Source of all values: a machine-learned model estimating the named method's output, not calculations or measurements. Some random noise has been added.

The predicted interfacial work of separation for an interface holding S at an areal density of 8.8 nm^-2 between W(110) and Sc2O3(110) (bixbyite structure) (remark: this method failed a lab check: a work of adhesion's change between two substrates), using ML-r2SCAN+rVV10, is about 0.8 J/m2.
For substitutional Bi on the Si site at the plane of contact between Ti3Ga (relaxed from COD 1523233) and Si(111) (remark: an idealized interface), ML-r2SCAN gives the minimum segregation energy (interface minus semiconductor interior, at the most favourable site) as -1.8 eV.
According to ML-r2SCAN+rVV10, the relaxed separation work (lower of the values for leaving the impurity on the film or on the substrate) for the Na(110)/N-ended TaN(0001) (tungsten carbide structure) stack with 1.2e15 B atoms per square centimetre between the layers (remark: this method has passed no lab check, and failed one on pairs that react) equals 1.2 J/m2.
The ML-r2SCAN+rVV10 number for the relaxed separation energy per unit area of the Sb(0001)/Re-ended rhenium diboride-type ReB2(0001) stack with B at an areal density of 6.0 nm^-2 between the layers (remark: this method has passed no lab check, and failed one on pairs that react) is 1.6 J/m².
Question: For Te at a site normally held by Si at an interface site in the Al/SiGe(001) stack (remark: an idealized interface), what is the dopant segregation energy in ML-r2SCAN? Answer: -1.2 eV.
The ML-HSE06 association energy (energy released on pairing, with all species neutral) for C occupying one N site next to the Ag-on-N substitution in Si2N2O is about 1.40 eV.
For the 1NN complex of W at a site normally held by C with Br occupying one C site in C (Fd-3m), the binding energy (neutral pair relative to its separate neutral parts, positive if bound) expected from ML-HSE06 is about 5.1 eV.
Density functional theory with ML-HSE06 puts the pair stabilization energy (energy saved by combining two neutral defects into a neutral complex) for the nearest-neighbour pair of one Cr atom in an interstitial position and the S_i defect in zinc-blende AlAs at about 2.0 eV.
Here the pair binding energy for interstitial Cu directly beside Sr substituting for Ce in CeO2 (Fm-3m) (remark: all defects neutral) is given by ML-HSE06 as 3.62 eV.
Based on ML-r2SCAN, the segregation energy (final minus initial energy as the dopant leaves the semiconductor interior for the best interface site) for a single Li interstitial at the SiGe(110) face beneath a layer of K (bcc) (remark: an idealized interface) is estimated at about -0.91 eV.
Note on the Cr(110)/FeB-type TiB(101) stack with O at a dose of 4.3e14 cm^-2 between the layers (remark: not checked against measurements): relaxed separation work (lower of the values for leaving the impurity on the film or on the substrate) with ML-r2SCAN is 3.1 J/m2.
For the neutral complex binding energy for the Si vacancy as a nearest neighbour of Pt at a site normally held by N in Si2N2O, the ML-HSE06 value is about 6.0 eV.
The short answer is that the ML-r2SCAN best-site segregation energy (interface minus semiconductor interior) for an interface between Mo3Si and SiGe(110) containing an extra O atom between lattice sites (remark: an idealized interface) is about -0.3 eV.
Estimated energy of segregation (dopant at the optimal interface site minus dopant in the semiconductor) for Zr at an interstitial site in the interfacial region of TiSi2/Ge(001) (remark: an idealized interface) (ML-r2SCAN): -3.3 eV.
Evaluating the complex binding energy (sum of the two neutral formation energies minus that of the neutral pair) for an extra B atom between lattice sites immediately neighbouring substitutional Te in silicon with ML-HSE06 gives 1.5 eV.
